Surrogate-model predictions

| crystal | functional | remark | work of separation [J/m²] |
|---|---|---|---|
| Pm-3m YMg(100) on R-3m Ca2AsI(10-11) | ML-predicted r²SCAN+rVV10 | this method failed a lab check: work of separation | 0.87 |
| ZrSi2 (001) deposited on Ag2BaSnSe4 (001) | ML-predicted r²SCAN+rVV10 | this method failed a lab check: work of separation | 1.11 |
| LaCuO2 (11-20) deposited on RbLuO2 (0001) | ML-predicted r²SCAN+rVV10 | - | 0.48 |
| Sr3P2O8 (0001) deposited on CuBSe2 (103) | ML-predicted r²SCAN+rVV10 | - | 0.51 |
| MnAs (10-10) deposited on ScSb (100) | ML-predicted r²SCAN+rVV10 | - | 0.93 |
| KDyS2 (10-14) deposited on Sc2Te3 (001) | ML-predicted r²SCAN+rVV10 | - | 0.53 |
| RuAl(110) on CaO(001) (rock salt structure) | ML-predicted r²SCAN+rVV10 | this method failed a lab check: a work of adhesion's change between two substrates | 1.06 |
| PtAl (111) deposited on FePd (101) | ML-predicted r²SCAN+rVV10 | - | 3.37 |